ML-r²SCAN with HSE06 band edges predicts that LaTe on diamond(001) (remark: this method failed a lab check) has a ΦBn of 4.2 eV. ML-r²SCAN with HSE06 band edges predicts that the interface between RhGa and Si (110), with Ag segregated at the interface (remark: this method failed a lab check) has a ΦBn of 0.6 eV. ML-r²SCAN with HSE06 band edges gives the interface between YAu and CdTe (001) (remark: this method failed a lab check) a ΦBn of 0.1 eV. ML-r²SCAN with HSE06 band edges gives the interface between ZrNi2Ga and N-terminated diamond (001) (remark: this method failed a lab check) a ΦBn of 3.5 eV. ML-r²SCAN with HSE06 band edges predicts that the interface between CaBi2 and 4H-SiC (000-1) (remark: this method failed a lab check) has a ΦBn of 2.3 eV. ML-r²SCAN with HSE06 band edges gives Ni2In3 on InGaP2(001) (remark: this method failed a lab check) a ΦBn of 0.9 eV. ML-r²SCAN with HSE06 band edges gives Au5Sn on InGaP2(001) (remark: this method failed a lab check) a ΦBn of 1.0 eV. ML-r²SCAN with HSE06 band edges predicts that the interface between Fe3Si and α-Ga2O3 (0001) (remark: this method failed a lab check) has a ΦBn of 0.7 eV. ML-r²SCAN with HSE06 band edges predicts that the interface between Y2C and AlGaAs2 (110) (remark: this method failed a lab check) has a ΦBn of 0.6 eV. ML-r²SCAN with HSE06 band edges gives the interface between Nb3Rh and InAlAs2 (110) (remark: this method failed a lab check) a ΦBn of 0.5 eV. ML-r²SCAN with HSE06 band edges predicts that the interface between VPt3 and AlGaN2 (10-10) (remark: this method failed a lab check) has a ΦBn of 1.8 eV. ML-r²SCAN with HSE06 band edges gives Nb3Os on AlGaN2(0001) (remark: this method failed a lab check) a ΦBn of 1.2 eV. ML-r²SCAN with HSE06 band edges predicts that VAu2 on 4H-SiC(0001) (remark: this method failed a lab check) has a ΦBn of 1.7 eV. ML-r²SCAN with HSE06 band edges predicts that the interface between VCoSi and AlGaSb2 (001) (remark: this method failed a lab check) has a ΦBn of 0.6 eV. ML-r²SCAN with HSE06 band edges predicts that the interface between Re2P and Si (001), with Se segregated at the interface (remark: this method failed a lab check) has a ΦBn of 0.4 eV. ML-r²SCAN with HSE06 band edges gives the interface between TiAl3 and InGaP2 (001) (remark: this method failed a lab check) a ΦBn of 0.6 eV. ML-r²SCAN with HSE06 band edges predicts that the interface between HfC and Si (111), with Ba segregated at the interface (remark: this method failed a lab check) has a ΦBn of 0.4 eV. ML-r²SCAN with HSE06 band edges predicts that the interface between ZrIr2 and AlGaN2 (0001) (remark: this method failed a lab check) has a ΦBn of 1.6 eV. ML-r²SCAN with HSE06 band edges predicts that the interface between Nb3Ir and BeTe (001) (remark: this method failed a lab check) has a ΦBn of 2.1 eV. ML-r²SCAN with HSE06 band edges predicts that PdGa on CdS(10-10) (remark: this method failed a lab check) has a ΦBn of 0.4 eV. ML-r²SCAN with HSE06 band edges predicts that the interface between NbNi3 and GaN (000-1) (remark: this method failed a lab check) has a ΦBn of 1.0 eV. ML-r²SCAN with HSE06 band edges gives the interface between TiB2 and Si (110), with Ge segregated at the interface (remark: this method failed a lab check) a ΦBn of 0.5 eV. ML-r²SCAN with HSE06 band edges gives the interface between La2Sn5 and Si (111) (remark: this method failed a lab check) a ΦBn of 0.5 eV. ML-r²SCAN with HSE06 band edges gives the interface between CuS2 and GaN (0001) (remark: this method failed a lab check) a ΦBn of 0.5 eV.